# Surrogate-model predictions for real and hypothetical materials (not calculations)

Calculations on the RuP2(010) (Pnnm)/BaMg2P2(10-11) (P-3m1) interface with ML-r2SCAN+rVV10 (remark: this method failed a lab check) yield an ideal work of separation of 0.81 J m⁻².
With ML-r2SCAN+rVV10, we obtain for K(110) on top of PbF2(110) (remark: this method failed a lab check) an ideal work of separation of 0.71 J m⁻².
Calculations on the Bi(0001)/single-layer InSe junction with ML-r2SCAN+rVV10 yield a rigid work of separation of 0.25 J m⁻².
Calculations on RbSrSn2PH6F22 (P1) with ML-r²SCAN yield a K0 of 15.0 GPa.
With ML-r²SCAN, we obtain for GdPt2Ge2 (I4/mmm) an estimated bandgap of 0.00 eV.
With ML-r2SCAN+rVV10, we obtain for melt-quenched amorphous Si–B–Ge–O (27.3 at.% Si, 4.4 at.% B, 2.4 at.% Ge and 65.9 at.% O) (remark: a learned potential made the glass) a density (d) of 2.26 g/cm3.
Calculations on tetragonal Ga2InPtLa (P4/nmm) with ML-r²SCAN yield a K0 of 94 GPa.
With ML-r²SCAN, we obtain for the (001) surface of tetragonal ScErGe (I4/mmm) a surface energy of 0.96 J m⁻².